ML-r2SCAN predicts that Th10Cu2Pb3C7 [P63/mmc] has a ρ(300 K) of 98 micro-ohm cm.